ML-r²SCAN gives Ca2V2CuAg3Cl6F10 (space group P-1) a hole mass of 9.2 m_e.

ML-r²SCAN predicts that Li16CrS7O32 (space group Fddd, no. 70) has a hole mass of 26.2 m_e.

ML-r²SCAN+rVV10 predicts that GdInCl6 (space group C2, no. 5) has a hole mass of 2.70 m_e.

ML-r²SCAN predicts that Na3MgZn3GaSiS9 (space group I-42m, no. 121) has a hole mass of 1.46 m_e.

ML-HSE06 with spin-orbit coupling where it matters, averaged at 300 K predicts that Hg2Cd3SeS4 (space group I-4m2, no. 119) has a mean hole mass in HSE06 of 0.81 mₑ.

ML-r²SCAN+rVV10 predicts that RbAgBr2 (space group Cmcm) has a hole mass of 1.32 m_e.

ML-r²SCAN+rVV10 predicts that C15H7N3O2 (space group P2_1/m, no. 11) has a hole mass of 4.1 m_e.

ML-r²SCAN gives AuSbS2F6 (space group C2/c, no. 15) a hole mass of 6.0 m_e.

ML-r²SCAN predicts that ZnBeS2 (space group P31c, no. 159) has a hole mass of 0.81 m_e.

ML-r²SCAN+rVV10 gives C24H32N2F4 (space group P-1, no. 2) a hole mass of 9.9 m_e.

ML-r²SCAN gives BaGe3F9 (space group Amm2) a hole mass of 2.82 m_e.

ML-r²SCAN+rVV10 predicts that NaLiTc2O8 (space group P2_1, no. 4) has a hole mass of 13.0 m_e.

ML-r²SCAN gives La6Al2GeS14 (space group P3, no. 143) a hole mass of 1.44 m_e.

ML-r²SCAN gives Tl2TiF6 (space group P-3m1, no. 164) a hole mass of 1.92 m_e.

ML-r²SCAN gives Mg2EuNi2NbO8 (space group I4/mcm, no. 140) a hole mass of 2.77 m_e.

ML-r²SCAN+rVV10 gives LaHg2PbCl2O3 (space group R-3m, no. 166) a hole mass of 2.12 m_e.

ML-r²SCAN+rVV10 predicts that NH4In4Br5 (space group P-4, no. 81) has a hole mass of 1.44 m_e.

ML-r²SCAN predicts that K2Ru3Te8 (space group C2/m, no. 12) has a hole mass of 1.66 m_e.

ML-r²SCAN+rVV10 gives Tl3La2AcTe6 (space group C2/m, no. 12) a hole mass of 0.298 m_e.

ML-r²SCAN+rVV10, averaged at 300 K predicts that Ba3Cd2P6O20 (space group P-1, no. 2) has a mean hole mass of 12.0 mₑ.

ML-r²SCAN+rVV10 predicts that C13H14BrFO3S (space group P-1, no. 2) has a hole mass of 10.6 m_e.

ML-r²SCAN+rVV10 predicts that RbIBr4 (space group I4/mcm, no. 140) has a hole mass of 9.2 m_e.

ML-r²SCAN+U gives Cs2MoF6 (space group P-3m1, no. 164) a hole mass of 28.2 m_e.

ML-r²SCAN+U predicts that NaHg2RuO6 (space group R3) has a hole mass of 4.5 m_e.